Rough figures, taken from calculations and perturbed at random

α-Al2O3 (R-3c), F substituting for O directly beside a single Ga atom replacing Al by approximate HSE06 (remark: some electrons of Ga_Al(-2) may be the host's own) -> energy released by the reaction F_O(+1) + Ga_Al(-2) → F_O–Ga_Al(-1) 2.58 eV